Output of a DFT surrogate for possibly hypothetical materials (not first-principles results)

Calculations on MnSi4TeS3 (R-3) with ML-DFT-r2SCAN yield an enthalpy of formation of -0.42 eV/atom.